Estimated by a model fitted to DFT

estimated HSE run on monoclinic HfO2 [No. 14], Ba_Hf-Hf_i pair finished: pair binding energy (neutral defects, energy released on pairing) = 7.76 eV